# Output of a DFT surrogate for real and hypothetical materials (not first-principles results)

[ML-DFT-r2SCAN] Mg3Al2Sb4 in C2/c, absolute temperature 300 K: lattice thermal conductivity without isotope scattering = 1.0 W m⁻¹ K⁻¹
[ML-r2SCAN+rVV10 with HSE06 band edges] P63/mmc Er(0001) on Pm-3m LaAlO3(110) (remark: this method failed a lab check; 4f levels left out): n-type Schottky barrier = 0.4 eV
[ML-r2SCAN with HSE06 band edges] BaO in Fm-3m, substitutional N on the O site (NO) (remark: further charges may be stable): (0/-1) level relative to the valence band maximum = 2.2 eV
[ML-r2SCAN+rVV10] amorphous Mg59Si32B9 oxide (remark: a learned potential made the glass): density = 2.8 g/cm^3